Q: What does ML-r²SCAN give for C$_{4}$H$_{5}$N$_{3}$S (space group P-1, triclinic)?
A: The average sound velocity is 2.1 km/s.

Q: What does ML-r²SCAN give for Sc3MgGa (space group Cmcm)?
A: The average sound velocity is 3.7 km/s.

Task: estimate the ML-r2SCAN+rVV10 result for ordered LaP$_{0.2}$As$_{0.8}$ (space group I4/m, tetragonal).
Answer: average sound velocity 3.1 km/s

Q: What does ML-r²SCAN give for Al$_{3}$Cu (space group P4/mmm, tetragonal)?
A: The average sound velocity is 3.5 km/s.

Q: What does ML-r²SCAN give for VCo2Ge7B2 (space group Amm2)?
A: The average sound velocity is 4.1 km/s.

Task: estimate the ML-r²SCAN result for Au$_{3}$TeS$_{4}$ (space group P-43m, cubic).
Answer: average sound velocity 1.3 km/s

Task: estimate the ML-r²SCAN result for VRh6Al (space group P4/mmm).
Answer: average sound velocity 3.9 km/s

Task: estimate the ML-r²SCAN result for Fe$_{12}$CoSb$_{4}$W (space group R-3m, rhombohedral).
Answer: average sound velocity 2.5 km/s

Q: What does ML-r²SCAN give for KFeP (space group Pnma, orthorhombic)?
A: The average sound velocity is 2.7 km/s.

Q: What does ML-r2SCAN+U give for Cu$_{4}$Mo$_{2}$O$_{9}$ (space group C2/c, monoclinic)?
A: The average sound velocity is 2.6 km/s.

Task: estimate the ML-r²SCAN result for Ba$_{2}$Mg(OH)$_{6}$ (space group P2$_{1}$/c, monoclinic).
Answer: average sound velocity 2.8 km/s

Task: estimate the ML-r²SCAN result for HfP$_{3}$Ga$_{2}$ (space group Immm, orthorhombic).
Answer: average sound velocity 3.3 km/s

Q: What does ML-r²SCAN give for Sc$_{4}$PtAu$_{3}$ (space group P4/mmm, tetragonal)?
A: The average sound velocity is 2.2 km/s.

Q: What does ML-r²SCAN give for Th$_{2}$Fe$_{2}$Ga$_{2}$C (space group C2/m, monoclinic)?
A: The average sound velocity is 2.5 km/s.

Q: What does ML-r²SCAN give for Ag$_{2}$CuPTeSe$_{3}$ (space group Pmn2$_{1}$, orthorhombic)?
A: The average sound velocity is 1.8 km/s.

Task: estimate the ML-r²SCAN result for YMgIr6 (space group P4/mmm).
Answer: average sound velocity 2.6 km/s